{"compound": "TlGeSe₃", "space_group": "Aea2, #41", "method": "ML-r2SCAN+rVV10", "remark": "without LO-TO splitting", "highest phonon wavenumber at q = 0 (without LO–TO splitting) [cm-1]": 323}
{"compound": "crystalline NbIn on an a-SiO₂ substrate", "method": "ML-DFT-r2SCAN", "remark": "a learned potential made the glass", "work of adhesion W_ad for rigid separation [J m⁻²]": 0.40}
{"compound": "interface between Sn (100) and Hf-terminated orthorhombic perovskite-structured SrHfO₃ (010)", "method": "ML-r2SCAN+rVV10", "remark": "this method failed a lab check", "work of interfacial separation per unit area [J m⁻²]": 0.69}
{"compound": "Sn(100) on LaInO3(010) (orthorhombic perovskite structure)", "method": "ML-r2SCAN+rVV10 with HSE06 band edges", "n-type barrier height [eV]": 1.60}
{"compound": "Ga₃Cd₆Nb₂TaN₁₂", "space_group": "Pnnm, #58", "method": "ML-DFT-HSE06", "estimated bandgap energy [eV]": 2.17}
{"compound": "CaPuP₂O₈", "space_group": "C2/m, #12", "system": "neutral O vacancy, in the oxygen-rich limit", "method": "ML-DFT-r2SCAN", "defect formation energy [eV]": 4.09}
{"compound": "RbLaMo₂O₈ (rubidium lanthanum molybdenum oxide)", "space_group": "Pbcn, #60", "method": "ML-DFT-r2SCAN", "conduction-band effective mass [m_e]": 4.0}
{"compound": "SnNb₂BO₅", "space_group": "P1, #1", "system": "Nb vacancy diffusion, path: the easiest", "method": "ML-r2SCAN on a learned potential's paths", "diffusion barrier [eV]": 2.87}
{"compound": "amorphous Sc4Te92Se4", "method": "ML-r2SCAN+rVV10", "remark": "a learned potential made the glass", "density (d) [g/cm3]": 5.63}
{"compound": "amorphous SiO2/HfO2 with an oxide layer of 75% Ca and 25% Th", "method": "ML-DFT-r2SCAN", "remark": "a learned potential made the glass; this method failed a lab check; the HfO2 is largely crystalline", "V_t shift [V]": -0.771}
{"compound": "melt-quenched amorphous Zr-Ta-Hf-O (cation ratio Zr:Ta:Hf = 55:36:9)", "method": "ML-r2SCAN with HSE06's shift", "remark": "a learned potential made the glass; this method failed a lab check", "estimated Tauc optical gap [eV]": 4.85}
{"compound": "Ga₂AsP (001) covered by Hf₂Ni", "method": "ML-r2SCAN with HSE06 band edges", "remark": "this method failed a lab check", "n-type barrier height [eV]": 0.92}